ML-r2SCAN+rVV10 predicts that SbS$_{2}$ (space group P2$_{1}$/c, no. 14) has a total (electronic + ionic) dielectric constant of 34.4.
ML-HSE06 with spin–orbit coupling predicts that Si0.3125Ge0.6875/Si0.125Ge0.875 on GaAs(001) (remark: this method failed a lab check) has a valence band offset of Si$_{0.3125}$Ge$_{0.6875}$ with respect to Si$_{0.125}$Ge$_{0.875}$ of -0.13 eV.
ML-r²SCAN predicts that K2S2O7 (space group C2/c) has a predicted bandgap energy of 6.27 eV.
ML-r2SCAN+rVV10 gives Sb(0001) on top of fluorite-structured NiSi$_{2}$(111) (remark: this method failed a lab check) an ideal work of separation (W$_{sep}$) of 0.76 J/m^2.
ML-r²SCAN gives amorphous Si62Y25Al13 oxide (remark: a learned potential made the glass) a predicted E$_{g}$ (with band tails) of 4.71 eV.
ML-r2SCAN+rVV10 with HSE06 band edges gives CaSnO$_{3}$(100) (Pnma) on GdF$_{3}$(010) (Pnma) (remark: 4f levels left out) a valence band offset of CaSnO$_{3}$ with respect to GdF$_{3}$ of 2.21 eV.
ML-r2SCAN+rVV10, quasi-harmonic to first order gives Ba2VBr6 (space group P21/c) a r²SCAN orientation-averaged coefficient of linear thermal expansion at 300 K of 21.6 ×10⁻⁶ K⁻¹.
ML-r²SCAN gives a RhW/a-ZrO$_{2}$ stack (remark: a learned potential made the glass; this method failed a lab check) a metal gate effective work function of 4.31 eV.